Learned estimates of DFT results

a-Ge–As–Te–Se (5 at.% Ge, 21 at.% As, 22 at.% Te and 52 at.% Se) | an ML model of a learned potential | mass density (ρ) 4.58 g/cc
amorphous La73Si15Ti12 oxynitride with 31% N | an ML model of a learned potential | mass density (ρ) 5.56 g/cc